Machine-learned estimates follow: all values approximate what the named method would give, and none is a calculation or measurement. Some random noise has been added.

As for one Zr atom in an interstitial position held at the BeV complex in Ge (Fd-3m), the attachment energy (one extra neutral interstitial joining a neutral cluster, positive if bound) with surrogate HSE06 comes out at about 3.6 eV.
With the surrogate r2SCAN functional, the segregation energy (minimum dopant energy over interface sites minus its energy within the semiconductor) for interstitial Ta at the buried interface of Ca5Ge3-covered SiGe(001) (remark: an idealized interface) works out to about -1.44 eV.
The surrogate r2SCAN data give the solute segregation energy (energy with the dopant at its preferred interface site less that with it in the semiconductor) for the F_i defect in the interfacial region of Nb3Ge/Ge(111) (remark: an idealized interface) as about -0.8 eV.
For a system consisting of the nearest-neighbour configuration of the O-on-Ge substitution and a single O interstitial in SiGe, the surrogate HSE06 neutral-pair binding energy (positive when the pair is more stable than its separate neutral parts) is 2.50 eV.
This section concerns an interstitial F atom with an extra Ru atom between lattice sites as its nearest neighbour in SiGe, ordered as zinc blende (the real alloy is random), whose complex binding energy (sum of the two neutral formation energies minus that of the neutral pair) in surrogate HSE06 is 1.0 eV.
The surrogate HSE06 result for the neutral-pair binding energy (positive when the pair is more stable than its separate neutral parts) of substitutional P on the B site paired with a vacancy on the N sublattice at nearest-neighbour distance in cubic BN is 3.78 eV.
Method: surrogate HSE06; property: pair binding strength (energy by which the neutral pair lies below its separate neutral constituents); structure: the nearest-neighbour configuration of the Re-on-Ge substitution and Y on the Ge sublattice in SiGe; value: 1.2 eV.
Modelling N occupying one Si site paired with Ta at an interstitial site at nearest-neighbour distance in SiGe (F-43m) with surrogate HSE06, one finds that the pair binding energy (neutral charge states, negative if unbound) is 3.0 eV.
Next is Ni occupying one Ge site and vanadium at a site normally held by Ge side by side in SiGe, where surrogate HSE06 puts the binding energy (neutral pair relative to its separate neutral parts, positive if bound) at about 0.71 eV.
For reference, the surrogate r2SCAN+rVV10 relaxed work of adhesion for the Fe(110)/MnP-type NiGe(011) boundary decorated with N at a coverage of 1/4 ML (remark: this method has passed no lab check, and failed one on pairs that react) is 2.5 J/m².
